{"compound": "Ca2BeTcAgF10", "space_group": "R-3m", "method": "ML-DFT (r2SCAN)", "m_h* [m₀]": 24}
{"compound": "Na4GaCr3O8", "space_group": "R-3m, rhombohedral", "method": "ML-r²SCAN+U", "m_h* [m₀]": 6}
{"compound": "K3Np2Al2Ni2Te2O19", "space_group": "Pc, monoclinic", "method": "ML-DFT (r2SCAN)", "m_h* [m₀]": 14}
{"compound": "RaO (radium oxide)", "space_group": "P4_2/mnm, tetragonal", "method": "ML-DFT (r2SCAN)", "m_h* [m₀]": 1.4}
{"compound": "Ba2CdUS6", "space_group": "C2/m, monoclinic", "method": "ML-r²SCAN+rVV10", "m_h* [m₀]": 1.3}
{"compound": "Sr3Bi2Se6", "space_group": "C2/m, monoclinic", "method": "an ML model of a calculation of effective masses (r²SCAN on HSE06's structure, without spin-orbit coupling)", "⟨m_h*⟩ [m₀]": 0.8}
{"compound": "TlPdF3", "space_group": "Pm-3m, cubic", "method": "ML-DFT (r2SCAN)", "m_h* [m₀]": 1.1}
{"compound": "Rb2BeTiTe4", "space_group": "C2/m, monoclinic", "method": "ML-r²SCAN+rVV10", "m_h* [m₀]": 0.7}
{"compound": "Sr2Ca4Cd3Sb3P3", "space_group": "P-1, triclinic", "method": "ML-r²SCAN+rVV10", "m_h* [m₀]": 0.4}
{"compound": "C10H14N2O6Se2", "space_group": "P21/c", "method": "ML-r²SCAN+rVV10", "m_h* [m₀]": 4}
{"compound": "TlPdCl6", "space_group": "C2/m", "method": "ML-r²SCAN+U+rVV10", "m_h* [m₀]": 2.8}
{"compound": "Ba6SnTe3I2", "space_group": "C2/m, monoclinic", "method": "ML-r²SCAN+rVV10", "m_h* [m₀]": 1.4}
{"compound": "CsTlSi4O9", "space_group": "Amm2, orthorhombic", "method": "ML-r²SCAN+rVV10", "m_h* [m₀]": 5}
{"compound": "Ag2Mn4O7(SeO3)4", "space_group": "P-1", "method": "ML-DFT (r2SCAN)", "m_h* [m₀]": 7}
{"compound": "C5H4AgF3N2O3Se", "space_group": "C2/c, monoclinic", "method": "ML-r²SCAN+rVV10", "m_h* [m₀]": 5}
{"compound": "MgAu2F8", "space_group": "P2_1/c, monoclinic", "method": "ML-DFT (r2SCAN)", "m_h* [m₀]": 6}
{"compound": "MnTi3Sb2(PO4)6", "space_group": "P1, triclinic", "method": "ML-r²SCAN+U", "m_h* [m₀]": 35}
{"compound": "BaSr(O2)2", "space_group": "P4/mmm, tetragonal", "method": "ML-DFT (r2SCAN)", "m_h* [m₀]": 2.2}
{"compound": "LaBi3O4Br4", "space_group": "P-42m, tetragonal", "method": "ML-r²SCAN+rVV10", "m_h* [m₀]": 1.6}
{"compound": "CuTiAsSe", "space_group": "Pca2_1, orthorhombic", "system": "carriers: holes", "method": "ML-HSE06 with spin-orbit coupling where it matters, averaged at 300 K, over all directions", "average hole effective mass (HSE06) [m₀]": 0.6}
{"compound": "Ba3CaH2S3", "space_group": "Imma, orthorhombic", "method": "ML-r²SCAN+rVV10", "m_h* [m₀]": 1.2}
{"compound": "GdLaO2Br2", "space_group": "P4mm, tetragonal", "method": "ML-r²SCAN+rVV10", "m_h* [m₀]": 1.9}
{"compound": "Na2BeB2O5", "space_group": "C2/c, monoclinic", "method": "ML-DFT (r2SCAN)", "m_h* [m₀]": 7}
{"compound": "Fr2NaNi2F7", "space_group": "I4/mmm, tetragonal", "method": "ML-r²SCAN+U", "m_h* [m₀]": 12}